{"formula": "(010)-oriented CaGaPtSr surface", "sg": "Amm2, No. 38", "xc": "ML-DFT (r2SCAN)", "surface energy σ [J/m2]": 0.58}
{"formula": "Co5Ir13Mn8Ni15Pd39", "sg": "Fm-3m, No. 225", "xc": "ML-DFT (r2SCAN)", "ωp [eV]": 3.52}
{"formula": "(100)-oriented Al2ErSe4 surface", "sg": "P4/nnc, No. 126", "xc": "ML-r²SCAN+rVV10", "remark": "4f levels left out", "ionization potential [eV]": 5.59}
{"formula": "Ba0.5Pb0.5HfO3/LaAl0.5In0.5O3 on LaScO3(001)", "xc": "an ML model of a dielectric-dependent hybrid + SOC", "remark": "this method failed a lab check", "conduction-band offset (second layer minus the first layer) [eV]": 1.44}
{"formula": "MgMnGeO4", "sg": "P4122", "xc": "ML-hybrid DFT (HSE06)", "predicted band-gap energy [eV]": 3.05}
{"formula": "Ho2Te3", "sg": "P-31c, No. 163", "xc": "ML-r²SCAN and r²SCAN+rVV10", "clamped-ion dielectric permittivity ε(∞)": 8.3}
{"formula": "two-layer NbNi2Te2", "xc": "ML-r²SCAN+rVV10", "remark": "this method failed a lab check", "ideal work of separation [J/m2]": 0.376}
{"formula": "In0.75Ga0.25As/MgS heterojunction, strained to InP (001)", "xc": "ML-HSE06 + SOC", "remark": "this method failed a lab check", "conduction-band offset (second layer minus the first layer) [eV]": 1.32}
{"formula": "AuK2O6Pu", "sg": "I4/mmm, No. 139", "xc": "ML-r²SCAN, quasi-harmonic to first order", "mean linear thermal expansion coefficient at 300 K from r2SCAN [ppm/K]": 15.8}
{"formula": "(10-10)-oriented Ba2S3Sr surface", "sg": "P-3m1, No. 164", "xc": "ML-r²SCAN+rVV10", "surface energy σ [J/m2]": 0.99}
{"formula": "BaAl2Si4S12", "sg": "P4/mcc", "case": "at 300 K", "xc": "ML-r²SCAN+rVV10", "isotopically pure lattice thermal conductivity [W/(m·K)]": 2.39}
{"formula": "MgS6SnTa", "sg": "Amm2, No. 38", "xc": "ML-rev-vdW-DF2", "predicted band-gap energy [eV]": 0.00}
{"formula": "Y3N2", "sg": "R-3m", "case": "(01-18) surface", "xc": "ML-DFT (r2SCAN)", "work function [eV]": 2.40}
{"formula": "CuIn2H3I", "sg": "P1", "xc": "ML-hybrid DFT (HSE06)", "predicted band-gap energy [eV]": 1.12}
{"formula": "a-SnGeSe (atomic ratio Sn:Ge:Se = 49:25:26)", "xc": "ML-r²SCAN+rVV10", "remark": "a learned potential made the glass", "formation energy per atom [eV/atom]": -0.02}
{"formula": "NaRhS2", "sg": "R-3m, No. 166", "xc": "ML-DFT (r2SCAN)", "heat of formation [eV/atom]": -0.94}
{"formula": "(115)-oriented B4HfNb3 surface", "sg": "Pmm2, No. 25", "xc": "ML-DFT (r2SCAN)", "work function [eV]": 4.01}
{"formula": "NaSr3TaO6", "sg": "R-3c", "case": "(11-20) surface, from the bulk band edges", "xc": "ML-hybrid DFT (HSE06)", "ionization potential [eV]": 4.51}
{"formula": "Ca0.5Pb0.5HfO3/Ba0.5Sr0.5ZrO3 heterojunction, strained to PbSnO3 (001)", "xc": "an ML model of a dielectric-dependent hybrid + SOC", "remark": "this method failed a lab check", "conduction-band offset (second layer minus the first layer) [eV]": -0.33}
{"formula": "(114)-oriented Ge3LaNi2 surface", "sg": "I4/mmm, No. 139", "xc": "ML-DFT (r2SCAN)", "r²SCAN adsorption energy of H [eV]": -0.40}
{"formula": "In0.875Al0.125As/In0.9375Ga0.0625P heterojunction, strained to GaSb (001)", "xc": "ML-HSE06 + SOC", "remark": "this method failed a lab check", "conduction-band offset (second layer minus the first layer) [eV]": 0.30}
{"formula": "VMoB8", "sg": "P2/m", "xc": "ML-r²SCAN+rVV10", "shear modulus of elasticity [GPa]": 244}
{"formula": "(10-1)-oriented Ga3S7 surface", "sg": "P2_1, No. 4", "xc": "an ML model of the study of adsorption in HSE06+D4 (starting from r²SCAN's structures)", "HSE06+D4 adsorption energy of oxygen [eV]": 1.86}
{"formula": "V2Ru", "sg": "P-3m1", "case": "neutral V vacancy, V-rich", "xc": "ML-DFT (r2SCAN)", "defect formation energy [eV]": 3.14}
{"formula": "AgHgI2", "sg": "Ibam", "xc": "ML-HSEsol", "εs": 11.5}
{"formula": "amorphous Nb oxynitride with 34% N", "xc": "ML-DFT (r2SCAN)", "remark": "a learned potential made the glass", "static dielectric constant": 30.9}
{"formula": "a-Zr–Hf–Sr–Sc–O (15.2 at.% Zr, 12 at.% Hf, 4.2 at.% Sr, 3.9 at.% Sc and 64.6 at.% O)", "xc": "ML-r²SCAN+rVV10", "remark": "a learned potential made the glass", "formation energy per atom [eV/atom]": -3.68}
{"formula": "C16H14CdN6S4", "sg": "P-1, No. 2", "xc": "ML-G0W0 with spin-orbit coupling", "predicted band-gap energy [eV]": 4.58}
{"formula": "Si0.90625Ge0.0625Sn0.03125/GaP heterojunction, strained to Ge (001)", "xc": "ML-HSE06 + SOC", "remark": "this method failed a lab check", "conduction-band offset (second layer minus the first layer) [eV]": 0.50}
{"formula": "As5Se18Ta37Ti2V", "sg": "Amm2, No. 38", "xc": "ML-r²SCAN+rVV10", "K0 [GPa]": 122}
{"formula": "Sn(100) on a Ta2Si(101) substrate", "xc": "ML-r²SCAN+rVV10", "remark": "this method failed a lab check", "work of separation W_sep [J/m2]": 2.52}
{"formula": "B3InSe4", "sg": "P6_3mc, No. 186", "xc": "ML-hybrid DFT (HSE06)", "predicted band-gap energy [eV]": 2.07}